Machine-learning estimates, not calculations

According to surrogate r2SCAN+rVV10, CaF$_{2}$(111) grown on ε-GaSe(0001) has a work of separation of 0.32 J/m².
According to surrogate r2SCAN+rVV10, Mo(110) on top of rutile-type TiO$_{2}$(101) (remark: this method failed a lab check: a work of adhesion's change between two substrates) has a work of separation of 2.5 J/m².
At the surrogate r2SCAN+rVV10 level, V(110) grown on AuSn(0001) shows a work of separation of 3.3 J/m².
According to surrogate r2SCAN+rVV10, Fm-3m Ni(111) on R-3m NaHF2(01-12) (remark: this method failed a lab check: work of separation) has a work of separation of 0.39 J/m².
At the surrogate r2SCAN+rVV10 level, Cs$_{2}$Se$_{3}$(010) grown on LaCuOS(001) shows a work of separation of 0.94 J/m².
According to surrogate r2SCAN+rVV10, PtSn(10$\bar{1}$0) grown on ThRh$_{3}$(100) has a work of separation of 3.6 J/m².
According to surrogate r2SCAN+rVV10, I4/mcm SrS2(112) on P3121 Te(10-10) has a work of separation of 0.51 J/m².
At the surrogate r2SCAN+rVV10 level, TiAl(101) on top of LaPO$_{4}$(001) (remark: this method failed a lab check: a work of adhesion's change between two substrates) shows a work of separation of 1.15 J/m².
According to surrogate r2SCAN+rVV10, TaRu(101) grown on In(001) has a work of separation of 2.43 J/m².
According to surrogate r2SCAN+rVV10, PdSb$_{2}$(100) grown on RbLaSe$_{2}$(10$\bar{1}$4) (remark: this method failed a lab check: work of separation) has a work of separation of 0.54 J/m².
According to surrogate r2SCAN+rVV10, TiSe(10$\bar{1}$0) grown on Co$_{2}$FeAl(111) has a work of separation of 2.85 J/m².
At the surrogate r2SCAN+rVV10 level, SnWO$_{4}$(010) grown on Cu$_{2}$CdSnS$_{4}$(103) shows a work of separation of 0.45 J/m².
At the surrogate r2SCAN+rVV10 level, Rb$_{2}$Se(110) grown on NaBr(110) shows a work of separation of 0.52 J/m².
According to surrogate r2SCAN+rVV10, PaIr$_{3}$(110) grown on hexagonal NbN(10$\bar{1}$0) has a work of separation of 3.49 J/m².
According to surrogate r2SCAN+rVV10, Nb$_{3}$Si$_{2}$(100) grown on HoMg(100) has a work of separation of 3.14 J/m².
According to surrogate r2SCAN+rVV10, ZrIr$_{3}$(111) grown on Cu(111) has a work of separation of 3.82 J/m².
According to surrogate r2SCAN+rVV10, P42/mnm Bi2MgO6(110) on P42/mnm SnO2(110) has a work of separation of 2.77 J/m².
According to surrogate r2SCAN+rVV10, LaMg$_{2}$(100) grown on ZrCoBi(100) (remark: this method failed a lab check: work of separation) has a work of separation of 2.11 J/m².
At the surrogate r2SCAN+rVV10 level, CsH(100) grown on BaO(100) shows a work of separation of 0.24 J/m².
At the surrogate r2SCAN+rVV10 level, TiS$_{3}$(101) grown on GeAsSe(001) shows a work of separation of 0.22 J/m².
At the surrogate r2SCAN+rVV10 level, Ag(110) grown on InGaO$_{3}$(11$\bar{2}$0) (remark: this method failed a lab check: work of separation) shows a work of separation of 1.21 J/m².
According to surrogate r2SCAN+rVV10, ThOSe(001) grown on BaO(100) has a work of separation of 0.45 J/m².
At the surrogate r2SCAN+rVV10 level, Pt(111) grown on CuAl(10$\bar{1}$) shows a work of separation of 4.38 J/m².
At the surrogate r2SCAN+rVV10 level, PdSb$_{2}$(100) grown on TiAl(001) shows a work of separation of 3.09 J/m².